Calculated results with some random noise added

[approximate hybrid DFT (HSE06)] zinc-blende ZnTe, defect pair of chlorine at the tellurium position and a zinc vacancy: binding energy (positive if they attract) (Cl_Te(+1) + v_Zn(-2) → Cl_Te–v_Zn(-1)) = 1.01 eV
[approximate DFT (r2SCAN)] TiC (Fm-3m), Sn migration by the vacancy mechanism, rock-salt, on Ti's site, paired with a vacancy of Ti (remark: The search reached its limit of time before it had tried every likely hop, so a lower path is likelier than usual; In r2SCAN the search met a form with two or more host atoms on other elements' sites, 4.6 eV under the path's top; The C atoms round a vacancy of Ti can bond to each other in many ways, of which a search meets only some): migration barrier (in all three dimensions) = 5.62 eV
[approximate hybrid DFT (HSE06)] 4H-SiC, defect pair of phosphorus at the silicon position and titanium at the silicon position: binding energy (positive if they attract) (between neutral defects) = 1.29 eV
[approximate hybrid DFT (HSE06)] AlN (P6₃mc), Znᵢ migration, wurtzite, q = 0: migration barrier (within the (0 0 1) plane) = 0.13 eV
[approximate hybrid DFT (HSE06)] TiO₂ (I4₁/amd), Fᵢ migration, anatase, q = -1: migration barrier (in all three dimensions) = 0.36 eV
[approximate hybrid DFT (HSE06)] alpha-GaN, defect pair of fluorine at the nitrogen position and fluorine at the nitrogen position: binding energy (positive if they attract) (F_N(+2) + F_N(+2) → F_N–F_N(+4)) = -1.47 eV
[approximate hybrid DFT (HSE06)] diamond cubic Si (Fd3̄m), defect pair of a substitutional antimony dopant and a native silicon interstitial: binding energy (positive if they attract) (Sb_Si(+1) + Si_i(+2) → Sb_Si–Si_i(+3)) = -0.96 eV
[approximate hybrid DFT (HSE06)] zinc-blende Si₀.₅Ge₀.₅, defect pair of boron at the germanium position and a silicon vacancy, long-range-ordered alloy: transition level above valence band (0/-1) = 0.72 eV
[approximate hybrid DFT (HSE06)] A-type La₂O₃, defect pair of fluorine at the oxygen position and silicon at the lanthanum position (remark: a level of F_O(0) may be missing): binding energy (positive if they attract) (between neutral defects) = 0.37 eV
[approximate hybrid DFT (HSE06)] monoclinic HfO2 (P21/c), La on Hf's site next to W on Hf's site: binding energy (positive if they attract) (La_Hf(-1) + W_Hf(-1) → La_Hf–W_Hf(-2)) = -0.41 eV
[approximate hybrid DFT (HSE06)] 2H-MoS2 (P63/mmc), C on S's site next to P on S's site (remark: C_S–P_S(-2) has its parts in two layers): transition level above valence band (-1/-2) = 1.33 eV
[approximate hybrid DFT (HSE06)] Ga₂O₃ (C2/m), Clᵢ migration, β-phase, q = +1: migration barrier (along [0 1 0]) = 0.16 eV
[approximate hybrid DFT (HSE06)] monoclinic ZrO2 (P21/c), Al on Zr's site next to N on O's site (remark: the host may rearrange around Al_Zr–N_O(0)): transition level above valence band (+2/0) = 2.16 eV
[approximate DFT (r2SCAN)] Al2O3 (C2/m), Ar migration by the interstitial mechanism, θ-phase, charge 0: migration barrier (along [0 1 0]) = 0.25 eV
[approximate hybrid DFT (HSE06)] GaAs (F4̄3m), Tiᵢ migration, zinc-blende, q = +1, unpaired electrons: 3: migration barrier (in all three dimensions) = 1.89 eV
[approximate DFT (r2SCAN)] MgO (Fm3̄m), Pᵢ migration, rock-salt, q = -1: migration barrier (in all three dimensions) = 1.57 eV
[approximate hybrid DFT (HSE06)] SnO2 (P42/mnm), Hf migration by the vacancy mechanism, rutile, on Sn's site, paired with a vacancy of Sn, charge -4 (remark: r2SCAN's barrier changed by -0.36 eV from the smaller supercell to the larger, so it may not be converged in the cell's size): migration barrier (along [0 0 1]) = 3.79 eV
[approximate hybrid DFT (HSE06)] ordered Hf₀.₅Zr₀.₅O₂ (Pc), defect pair of fluorine at the oxygen position and hydrogen in an interstitial position, long-range-ordered alloy: binding energy (positive if they attract) (between neutral defects) = 3.08 eV
[approximate hybrid DFT (HSE06)] diamond-cubic Ge (Fd-3m), Ga on Ge's site next to a vacancy of Ge: transition level above valence band (0/-1) = -0.18 eV
[approximate hybrid DFT (HSE06)] hexagonal GeO₂, defect pair of silicon at the germanium position and yttrium at the germanium position (remark: Si_Ge–Y_Ge can rearrange into a lower defect; the host may rearrange around Si_Ge–Y_Ge(+1); Y_Ge can rearrange into a lower defect; the host may rearrange around Y_Ge(+1)): binding energy (positive if they attract) (Si_Ge(0) + Y_Ge(+1) → Si_Ge–Y_Ge(+1)) = 0.15 eV
[approximate hybrid DFT (HSE06)] Y₂O₃ (Ia3̄), Bᵢ migration, bixbyite, q = +3: migration barrier (in all three dimensions) = 2.13 eV
[approximate hybrid DFT (HSE06)] HfSiO₄ (I4₁/amd), defect pair of nitrogen at the oxygen position and a silicon antisite on the hafnium site: binding energy (positive if they attract) (N_O(-1) + Si_Hf(-2) → N_O–Si_Hf(-3)) = -0.46 eV
[approximate DFT (r2SCAN)] Y3Al5O12 (Ia-3d), Pd migration by the interstitial mechanism, garnet, charge 0: migration barrier (in all three dimensions) = 0.25 eV
[approximate DFT (r2SCAN)] Cu2O (Pn-3m), Mg migration by the interstitial mechanism, cuprite, charge +2 (remark: The lowest form's or the saddle's largest moves, in the smaller cell and then in HSE06, add up to over 0.8 Å, so HSE06's value is less sure): migration barrier (in all three dimensions) = 0.98 eV
[approximate hybrid DFT (HSE06)] BN (P63/mmc), Cu migration by the interstitial mechanism, hexagonal, charge 0, unpaired electrons: 1: migration barrier (within the (0 0 1) plane) = 0 eV
[approximate hybrid DFT (HSE06)] cubic Sc₂O₃ (Ia3̄), defect pair of nitrogen at the oxygen position and zirconium at the scandium position: transition level above valence band (+3/+2) = 1.14 eV